# Values estimated by a neural network for materials that may not exist (not first-principles results)

Q: What does ML-r²SCAN give for BaLaMgRuO6 in Pc (temperature: 300)?
A: The directionally averaged lattice thermal conductivity κ$_{l}$ at 300 K for a monoisotopic composition (Peierls–Boltzmann equation, r2SCAN) is 3.2 W/m·K.

Task: estimate the ML-r²SCAN result for Gd$_{4}$Hf$_{3}$Ti$_{2}$O$_{16}$ in P1, no. 1 (at a temperature of 300 K).
Answer: lattice thermal conductivity κ$_{pure}$ of isotopically pure material 3.0 W/m·K